## Al0.4375Ga0.5625As0.8125Sb0.1875/InAs0.0625P0.9375 on In0.4375Al0.5625As0.5P0.5(001)
ML-HSE06+SOC results
remark: this method failed a lab check
electron barrier from the first layer into the second: -0.53 eV

## NbCo$_2$Ga on AlN(000$\bar{1}$)
ML-r2SCAN results
interface energy: 2.87 J/m²

## P63mc ZnO(11-20) on Fd-3m Si(100), fit 4
ML-r2SCAN+rVV10 with HSE06 band edges results
valence offset (film less substrate): -2.18 eV

## NaSbO3/LaAl0.5In0.5O3 on KSbO3(001)
an ML model of a dielectric-dependent hybrid+SOC results
remark: this method failed a lab check
hole barrier from the first layer into the second: -0.55 eV

## SCl$_2$(10$\bar{1}$0) surface (P6$_3$/m)
ML-r2SCAN+rVV10 results
surface energy: 0.12 J/m²

## Ag$_2$GeP$_{10}$Au$_2$ (R3m)
ML-r2SCAN results
energy of formation: -0.07 eV per atom

## V(110) deposited on B-terminated AlB$_2$(0001)
ML-r2SCAN+rVV10 results
remark: this method failed a lab check
work of separation: 5.76 J/m²

## RbAsF$_6$ (R$\bar{3}$)
ML-r2SCAN results
static permittivity: 4.64

## amorphous Al$_{0.58}$Si$_{0.42}$O$_{0.47}$N$_{0.83}$
ML-r2SCAN+rVV10 results
remark: a learned potential made the glass
density: 3.05 g/cm³

## Ba$_3$Sr$_4$Ga (P4/mmm)
ML-r2SCAN results
energy of formation: -0.10 eV per atom

## CdNi$_2$S$_3$(100) surface (Cmc2$_1$)
ML-r2SCAN+rVV10 results
ionization potential: 5.73 eV

## CsPO2S (P21/c), at 300 K
ML-r2SCAN results
isotopically pure lattice thermal conductivity: 0.55 W/(m K)

## Y$_2$Mg$_3$Ge$_2$ (C2/m)
ML-r2SCAN results
shear modulus: 44.2 GPa

## Ce(111) deposited on Ta$_2$C(0001)
ML-r2SCAN+rVV10 results
remark: this method failed a lab check
work of separation: 3.55 J/m²

## tetragonal MnIr(110) on top of hexagonal AlN(10$\bar{1}$0)
ML-r2SCAN+rVV10 with HSE06 band edges results
remark: this method failed a lab check
electron barrier: 3.19 eV

## Mg$_2$Y$_2$O$_2$Se$_3$ (C2/c)
ML-HSE06 results
electronic permittivity: 5.37